Surrogate-model predictions

We ran estimated r2SCAN+rVV10 on Pnma Ni₂Si (100)/P6₃/mmc Sm (0001) and found that its work of separation is 3.43 J/m². We ran estimated r2SCAN+rVV10 on P6₃/mmc Ti₃SiC₂ (0001)/P3̄m1 SrMg₂Sb₂ (0001) (remark: this method failed a lab check: work of separation) and found that its work of separation is 2.08 J/m². We ran estimated r2SCAN+rVV10 on F-43m GaP(100) on P63/mmc CuScO2(11-20) and found that its work of separation is 1.14 J/m². We ran estimated r2SCAN+rVV10 on P6₃/mmc Os (0001)/F4̄3m GaAs (111)B (remark: this method failed a lab check: work of separation) and found that its work of separation is 2.66 J/m². When Im-3m Ir3Ge7(110) on F-43m DyNiSb(110) is calculated with estimated r2SCAN+rVV10 (remark: this method failed a lab check: work of separation), the work of separation is 2.3 J/m². We ran estimated r2SCAN+rVV10 on R-3m Bi3Se4(0001) on Pnma Cd2GeAs4(100) (remark: this method failed a lab check: work of separation) and found that its work of separation is 0.32 J/m². When C2/m CuAl(11-2) on I4/mcm CoSn2(101) is calculated with estimated r2SCAN+rVV10, the work of separation is 2.09 J/m². When Ce(111) on TiAl-ended Ti3AlN(001) (antiperovskite structure) is calculated with estimated r2SCAN+rVV10 (remark: this method has passed no lab check, and failed one on pairs that react), the work of separation is 2.53 J/m².